Note: every value here is a machine-learned estimate of the named method's result; none was calculated or measured. Some random noise has been added.

For the binding energy for neutral pair from neutral constituents (energy released on pairing) for the phosphorus-sodium pair (P_Si–Na_i) in zinc blende Si0.5Ge0.5 (ordered alloy), the ML-predicted HSE06 value is 0.56 eV.
For the binding energy Eb (neutral pair from neutral constituents, energy released on pairing) for S in an interstitial position neighboring Na in an interstitial position in zinc-blende SiGe (an ordered alloy), the ML-predicted HSE06 value is 1.55 eV.
In ML-predicted HSE06, the total cluster binding energy associated with the dopant-decorated vacancy SiAs2V in diamond-cubic germanium (remark: all defects neutral) is about 3.08 eV.
With the ML-predicted HSE06 functional, the association energy for neutral pair from neutral constituents (positive means attraction) for Ca on Si's site next to interstitial Ni in diamond cubic Si (Fd-3m) works out to 2.0 eV.
The ML-predicted HSE06 functional places the binding energy (positive if they attract) (between neutral defects) for a v(Si)-Y(Si) pair in zinc-blende SiGe (F-43m, No. 216, chemically ordered alloy) at 3.5 eV.
Note on the C–Li complex (C_{i}–Li_{Ge}) in α-germanium: binding energy (positive if they attract) (between neutral defects) with ML-predicted HSE06 is 3.1 eV.
